# Predictions of a model fitted to DFT

[ML-r²SCAN] Hf2 Ir1 Zn3 [P63/mmc, no. 194]: single-crystal elastic constant C44 = 78.6 GPa
[ML-r²SCAN] Zn14AuGa [Amm2]: predicted band gap in the presence of spin-orbit coupling = 0.00 eV
[ML-r²SCAN] Ir3 Mg2 Ti1 [Cmmm, no. 65]: energy change from FM to the most stable non-FM ordering = 0 meV per magnetic atom
[ML-r²SCAN+rVV10] As2 Cs3 H9 [P-3m1, no. 164], 300 K: ρc_v = 1.23 MJ/(m³ K)
[ML-r²SCAN] AgIn(AsO4)F [C2/c]: crystal binding energy relative to isolated atoms = 4.06 eV atom⁻¹
[ML-r²SCAN] Li1 O2 Tl1 [P2/m, no. 10]: predicted minimum direct band gap = 1.17 eV
[ML-r²SCAN+rVV10] La4 P3 Te1 [Cmmm, no. 65]: width of the hyperbolic region = 0.000 eV
[ML-r²SCAN+rVV10] 87WO3–13Ta2O5 glass (mol%) (remark: a learned potential made the glass): bond length averaged over all bonds = 1.879 Å